Properties predicted by machine learning for possibly hypothetical materials (not simulated directly)

1. KPa(PO4)2 (P-3): ML-r2SCAN shifted to the HSE06 gap νd 36.0
2. Ba3TiO3(SH2) (P-1): ML-r2SCAN shifted to the HSE06 gap νd 21.7
3. BaCo14MnO16 (Pmmm): ML-r2SCAN+U shifted to the HSE06 gap νd 14.4
4. LiCuH20C32Cl2O4 (P-1): ML-r2SCAN+rVV10 shifted to the HSE06 gap νd 13.7
5. Hf2O(PO4)2 (C2/m): ML-r2SCAN shifted to the HSE06 gap νd 59.4
6. Ag2B12Cl12 (R-3): ML-r2SCAN+rVV10 shifted to the HSE06 gap νd 35.9
7. C8H7N3O4 (P-1): ML-r2SCAN+rVV10 shifted to the HSE06 gap νd 15.3
8. RbK(OH)Cl (P2_1/m): ML-r2SCAN shifted to the HSE06 gap νd 53.0